Surrogate-model predictions

{"compound": "cubic MgAl₂O₄ (110) with a cubic CsPbBr₃ (110) overlayer", "method": "ML-r²SCAN+rVV10", "interfacial work of separation [J/m²]": 0.64}
{"compound": "fluorite-type CdF₂ (110) covered by Pb (001)", "method": "ML-r²SCAN+rVV10", "remark": "this method failed a lab check: a work of adhesion's change between two substrates", "interfacial work of separation [J/m²]": 0.65}
{"compound": "orthorhombic TaB (010) with a cubic Ag (110) overlayer", "method": "ML-r²SCAN+rVV10", "interfacial work of separation [J/m²]": 3}
{"compound": "P63/mmc Ti2AlC(0001) on R-3c NdAlO3(0001)", "method": "ML-r²SCAN+rVV10", "remark": "this method failed a lab check: work of separation", "interfacial work of separation [J/m²]": 2.39}
{"compound": "SnSe (100) (Pnma) with a hexagonal WC (112̄0) overlayer", "method": "ML-r²SCAN+rVV10", "remark": "this method failed a lab check: work of separation", "interfacial work of separation [J/m²]": 1.59}
{"compound": "cubic CoAl (110) with a tetragonal W₅Si₃ (110) overlayer", "method": "ML-r²SCAN+rVV10", "interfacial work of separation [J/m²]": 4.15}
{"compound": "hexagonal TaB₂ (101̄2) with a cubic NbRh₃ (111) overlayer", "method": "ML-r²SCAN+rVV10", "interfacial work of separation [J/m²]": 4.27}
{"compound": "cubic NiAl (110) with a hexagonal VB₂ (101̄2) overlayer", "method": "ML-r²SCAN+rVV10", "interfacial work of separation [J/m²]": 3.57}
{"compound": "cubic CdTe (111)A with a tetragonal ZnF₂ (100) overlayer", "method": "ML-r²SCAN+rVV10", "interfacial work of separation [J/m²]": 0.45}
{"compound": "tetragonal ZnSnSb₂ (100) with a cubic Pt (100) overlayer", "method": "ML-r²SCAN+rVV10", "remark": "this method failed a lab check: work of separation", "interfacial work of separation [J/m²]": 3.11}
{"compound": "tetragonal NbPd₃ (001) with a hexagonal Ti₃SiC₂ (0001) overlayer", "method": "ML-r²SCAN+rVV10", "interfacial work of separation [J/m²]": 4.78}
{"compound": "cubic K (110) with a TaN (101̄1) (P6̄2m) overlayer", "method": "ML-r²SCAN+rVV10", "interfacial work of separation [J/m²]": 1.06}
{"compound": "cubic VH₂ (111) with a monoclinic Ni₃Sn₄ (100) overlayer", "method": "ML-r²SCAN+rVV10", "interfacial work of separation [J/m²]": 2.3}
{"compound": "baryte-type BaSO₄ (100) covered by Au (001)", "method": "ML-r²SCAN+rVV10", "remark": "this method failed a lab check: a work of adhesion's change between two substrates", "interfacial work of separation [J/m²]": 0.43}
{"compound": "Fm-3m Fe3Al(100) on P42/mnm MoO2(100)", "method": "ML-r²SCAN+rVV10", "interfacial work of separation [J/m²]": 2.85}
{"compound": "N-terminated TaN (101̄2) (tungsten carbide type) covered by Ca (001)", "method": "ML-r²SCAN+rVV10", "remark": "this method has passed no lab check, and failed one on pairs that react", "interfacial work of separation [J/m²]": 2.78}
{"compound": "tetragonal ZnP₂ (001) with a cubic Na (100) overlayer", "method": "ML-r²SCAN+rVV10", "remark": "this method failed a lab check: work of separation", "interfacial work of separation [J/m²]": 0.76}
{"compound": "hexagonal Ru (0001) with a cubic TbHg (100) overlayer", "method": "ML-r²SCAN+rVV10", "interfacial work of separation [J/m²]": 3.82}
{"compound": "P-4m2 Ga2AsP(100) [zincblende (110)] on Pm-3m KMgH3(100)", "method": "ML-r²SCAN+rVV10", "interfacial work of separation [J/m²]": 0.74}
{"compound": "Ag(111) on SiO2(110) (rutile structure)", "method": "ML-r²SCAN+rVV10", "remark": "this method failed a lab check: a work of adhesion's change between two substrates", "interfacial work of separation [J/m²]": 0.74}
{"compound": "P4/mmm PdHg(101) on I41/amd YSi2(103)", "method": "ML-r²SCAN+rVV10", "interfacial work of separation [J/m²]": 2.09}
{"compound": "hexagonal SrPd₅ (0001) with a rhombohedral MoB₂ (101̄4) overlayer", "method": "ML-r²SCAN+rVV10", "interfacial work of separation [J/m²]": 3.66}
{"compound": "P63/mmc Sr(10-11) on I4/mmm Hf3Te2(001)", "method": "ML-r²SCAN+rVV10", "interfacial work of separation [J/m²]": 1.04}
{"compound": "hexagonal NbN (101̄2) with a monoclinic HfTe₃ (001) overlayer", "method": "ML-r²SCAN+rVV10", "interfacial work of separation [J/m²]": 1.92}
{"compound": "P-3m1 MgCl2(0001) on 6H SiC(0001)A", "method": "ML-r²SCAN+rVV10", "interfacial work of separation [J/m²]": 0.24}
{"compound": "monoclinic BiSe₂ (100) with a tetragonal SrNb₄O₆ (001) overlayer", "method": "ML-r²SCAN+rVV10", "remark": "this method failed a lab check: work of separation", "interfacial work of separation [J/m²]": 1.41}
{"compound": "R-3 Ba2BiSbO6(10-14) on Pa-3 PtAs2(110)", "method": "ML-r²SCAN+rVV10", "interfacial work of separation [J/m²]": 1.14}
{"compound": "cubic DyH₂ (110) with a cubic Na (111) overlayer", "method": "ML-r²SCAN+rVV10", "interfacial work of separation [J/m²]": 0.71}
{"compound": "SiC (101̄0) (4H type) covered by Ru (0001)", "method": "ML-r²SCAN+rVV10", "remark": "this method failed its lab check", "interfacial work of separation [J/m²]": 3.6}
{"compound": "Fm-3m PbS(100) on P21/c As2Se3(010)", "method": "ML-r²SCAN+rVV10", "interfacial work of separation [J/m²]": 0.33}
{"compound": "monoclinic GdNbO₄ (010) with an orthorhombic Sr₂Si (001) overlayer", "method": "ML-r²SCAN+rVV10", "interfacial work of separation [J/m²]": 0.88}
{"compound": "orthorhombic perovskite-type CaTiO₃ (001) covered by Nb (110)", "method": "ML-r²SCAN+rVV10", "remark": "this method failed a lab check: a work of adhesion's change between two substrates", "interfacial work of separation [J/m²]": 2.06}